Estimated by a model fitted to DFT

HfC (100)/PrBr3 (11-20) stack
functional: ML-r²SCAN+rVV10
remark: this method failed a lab check: work of separation
work of separation W_sep: 0.33 J m⁻²

MgB2 (10-10)/Dy (0001) stack
functional: ML-r²SCAN+rVV10
work of separation W_sep: 4.43 J m⁻²